Within an ML model of a dielectric-dependent hybrid + SOC, the Pb0.5Sr0.5HfO3/yttrium indium oxide heterojunction on a (001) BaSn0.75Ge0.25O3 substrate (remark: this method failed a lab check) is found to have a CBO (YInO3 − Sr0.5Pb0.5HfO3) of 0.01 eV.